A fitted model's guesses (not first-principles results)

Crystal  Symmetry  Theory  Cohesive energy of the solid [eV/atom]
NaMgAuY  F-43m  ML-r2SCAN+rVV10  3.17
MnSc2Se4  C2/m  ML-r2SCAN+rVV10  4.92
Ce3Rh2Sn2  Pbcm  ML-DFT (r2SCAN)  5.06
LiSiTe2  P-1  ML-r2SCAN+rVV10  3.33
HfFeN3  Pmma  ML-DFT (r2SCAN)  5.68
Cs5TlBr6  C2/m  ML-r2SCAN+rVV10  3.09
KRb2O3F9  C2/m  ML-DFT (r2SCAN)  2.54
NdDyNi2N2O2  Amm2  ML-DFT (r2SCAN)  5.86